Neural-network predictions:

We ran ML-r2SCAN on GaIrRhSc [#216] and found that its volumetric mass density is 11.5 g/cm^3.
We ran ML-r2SCAN on La₃Pt₄Sb [#6] and found that its R(550 nm) is 45.6 %.